Estimates, from a fitted model

Columns: ML-estimated bandgap [eV]; ML-estimated shear modulus [GPa]
Sn1.01Fe0.02Te is 0.23, 21.2
KY0.96Nd0.04S2 is 3.97, 29.7
Cr0.03Nd0.97RhO5 is 1.03, 32.5
Tl1.75Ag0.25FeSnS4 is 1.26, 14.6
InGeAsSe is 0.81, 18.6
rhombohedral Li0.05Mg0.95NiO2 (#166) is 3.99, 102
PbTe0.98I0.02 is 0.32, 22.9
Cu1.222In0.2Ga4.987Se7.591 is 1.79, 25.3
ZrI4 is 2.38, 6.7
ZnO0.2S0.8 is 3.09, 34.3
LaPSe is 0.96, 37.9
LiYSe2 is 2.86, 26.4
Mg(Bi19O29)2 is 3.02, 29.3
Zn0.99Cd0.01Te is 2.26, 23.1
RbTa3(WO6)2 is 1.94, 75
Cd0.9Zn0.1Cr2S4 is 1.62, 33.7
In0.88Ni0.12TaO4 is 4.47, 79
Ba2Mg0.96Ni0.04MoO6 is 2.49, 82
Na2Rh2SnSe6 is 0.97, 19.7
KAg2AlS4 is 2.47, 14.2
ZnC2S2N2 is 4.17, 8.8
trigonal Ba2Sb2Te5 (#164) is 0.67, 17.9
Ag2ZnSi3S8 is 3.25, 19.7
monoclinic Y2S2.91O0.09 (#11) is 2.79, 33.3
Ga1.99Hf0.01O3 is 4.97, 81
In0.25Al0.75As is 2.10, 38.4
Cs3KS2 is 3.21, 6.8
Al5AgTe8 is 1.92, 17.7
V5K10P3O2S3Br4 is 1.30, 13.7
Eu3Tl4S9 is 1.28, 15.7
F-43m In0.25Ga0.75Sb is 0.50, 29.5
Sr2Mg3V3HO13 is 3.38, 45.3